Please note that all values here are machine-learned estimates of the indicated method's results, not actual calculations or measurements. Some random noise has been added.

Note on the a-Hf2La2O7/Si(100) heterointerface hosting the Ta interstitial (remark: an idealized interface; a learned potential made the glass): bulk-to-interface segregation energy with ML-predicted r2SCAN is about 0.3 eV.
With exchange and correlation described by ML-predicted HSE06, the total neutral-cluster binding energy for a dopant-vacancy complex of composition P2InV in α-Ge is 3.8 eV.
The interfacial work of separation (both surfaces relaxed, impurity retained by the one that binds it more strongly) that ML-predicted r2SCAN assigns to an interface holding Cl at 1.12 monolayer coverage between Sb(0001) and Si-terminated W5Si3(110) (remark: not checked against measurements) is about 0.1 J/m2.
Here the binding energy (positive if they attract) (between neutral defects) for substitutional gold on the germanium site neighboring substitutional calcium on the silicon site (AuGe–CaSi) in zinc-blende SiGe (ordered alloy) is given by ML-predicted HSE06 as about 1.7 eV.
For reference, the ML-predicted r2SCAN relaxed separation work (lower of the values for leaving the impurity on the film or on the substrate) for AgMg(110) in contact with CoSi2(111) across an interface containing 1.3e15 atoms/cm² of O (remark: not checked against measurements) is about 3.1 J/m2.
For a nearest-neighbor Ba_Ge–Cd_Si pair in zinc-blende SiGe (chemically ordered alloy), ML-predicted HSE06 gives the association energy for neutral defects (positive if bound) as about 1.6 eV.
According to ML-predicted HSE06, the complex binding energy (neutral defects, positive = bound) for substitutional vanadium on the silicon site next to substitutional sodium on the germanium site in zinc-blende SiGe (compositionally ordered alloy) equals 3.1 eV.
According to ML-predicted HSE06, the binding energy (positive if they attract) (between neutral defects) for Nb on Mo's site next to interstitial Na in 2H-MoS2 (P63/mmc) equals 1.93 eV.
For LiCl(110) covered first with Al at a coverage of 0.82 ML and then with Pt(111) (remark: this method failed a lab check: a work of adhesion's change between two substrates), ML-predicted r²SCAN+rVV10 gives the work of adhesion (energy per area to part the interface into relaxed surfaces, leaving the impurity where the energy is lower) as 0.6 J/m2.
Note on Mo(110)/tetragonal zirconia-type HfO2(101) with a sheet density of 3.0e14 H atoms per cm² between film and substrate (remark: this method failed a lab check: a work of adhesion's change between two substrates): relaxed adhesion energy (work per area to split the interface, minimized over which surface keeps the impurity) with ML-predicted r²SCAN+rVV10 is 1.6 J/m2.
For Ni(001) on TiN(001) with Cl at 6.2 atoms per nm² between them (remark: this method has passed no lab check, and failed one on pairs that react), we find the ML-predicted r²SCAN+rVV10 relaxed separation work to be 1.0 J/m2.
At the ML-predicted HSE06 level, the binding energy (positive if they attract) (between neutral defects) for a hydrogen-for-oxygen substitution paired with a sulfur-for-oxygen substitution in α-tin monoxide is 0.6 eV.
If you need the trap binding energy (last interstitial only, all species neutral, positive if trapped) for the defect in diamond-cubic Ge made by adding an extra vanadium atom between lattice sites to a complex of one vacancy and four In on adjoining lattice sites, ML-predicted HSE06 gives 1.6 eV.
For the binding energy (positive if they attract) (between neutral defects) of the iron–hydrogen complex (Fe_B–H_N) in BN (boron nitride) (F-43m), ML-predicted HSE06 yields 2.2 eV.
Entry for the palladium-iron pair (Pd_Si–Fe_i) in zinc-blende Si0.5Ge0.5 (alloy with ordered site occupancy): ML-predicted HSE06 pairing energy (energy released on pairing) for neutral defects = about 1.7 eV.
ML-predicted HSE06 binding energy (positive if they attract) (between neutral defects) for a W monovacancy next to a substitutional Cu impurity at the W site in 2H-WS<sub>2</sub>: 0.38 eV.
We consider C on O's site next to interstitial vanadium in anatase TiO2 (I41/amd), for which the ML-predicted HSE06 E_bind (> 0 is attractive) for neutral pair from neutral constituents is 4.50 eV.
